Surrogate-model predictions for real and hypothetical materials (not simulated directly).

With ML-r2SCAN, we obtain for K3Sb3O6(BO3)2 [P-62m, No. 189] (at 300 K) a κL along c of 2.24 W/(m·K).

With ML-r2SCAN, we obtain for Na3Sc(BO3)2 [P21/c, No. 14] (at 300 K) a κL along c of 1.30 W/(m·K).

With ML-r2SCAN, we obtain for B2Sb4Te3S6 [C2/m] (at 300 K) a κL along c of 0.50 W/(m·K).

Calculations on RbNbSH4 [Fdd2, No. 43] (at 300 K) with ML-r2SCAN+rVV10 yield a κL along c of 1.28 W/(m·K).

With ML-r2SCAN+rVV10, we obtain for LiMgBr3 [P63/mmc, No. 194] (at 300 K) a κL along c of 1.57 W/(m·K).

With ML-r2SCAN+rVV10, we obtain for Ba6TeSe5 [C2/m, No. 12] (at 300 K) a κL along c of 5.3 W/(m·K).

Calculations on Ba2La3Sb3O14 [R-3m, No. 166] (at 300 K) with ML-r2SCAN yield a κL along c of 2.88 W/(m·K).

Calculations on KYSnS4 [P21, No. 4] (at 300 K) with ML-r2SCAN yield a κL along c of 0.69 W/(m·K).